A fitted model's guesses for possibly hypothetical materials

Formula & Space group & Functional & Reflectance (450 nm) [%] \\
\hline
hexagonal CuSrZn$_2$ & P6$_3$/mmc, #194 & ML-DFT-r2SCAN & 51.6 \\
monoclinic AuGa$_2$Sr$_2$ & C2/m, #12 & ML-DFT-r2SCAN & 47.9 \\
tetragonal Au$_2$Y$_3$Zn & P4/mmm, #123 & ML-DFT-r2SCAN & 38.7 \\
orthorhombic Ba$_2$Ga$_3$Sn & Fmmm, #69 & ML-DFT-r2SCAN & 41.0 \\
Zr5V5Fe2Ir8 & P213 & ML-DFT-r2SCAN & 55.2 \\
tetragonal Ag$_4$InMg$_2$Ni$_3$ & P$\bar{4}$m2, #115 & ML-DFT-r2SCAN & 55.2 \\
tetragonal Hf$_3$Pt$_3$Rh$_4$Sc$_3$V$_2$ & I4mm, #107 & ML-DFT-r2SCAN & 44.3 \\
monoclinic AsBiSc$_4$Se$_2$ & P2/m, #10 & ML-DFT-r2SCAN & 34.8 \\